# Surrogate-model predictions for real and hypothetical materials (not first-principles results)

Formula	Symmetry	Method	DOS spin polarization at E$_{F}$ [%]
tetragonal Co$_{8}$Mn	I4/mmm	ML-r²SCAN	-63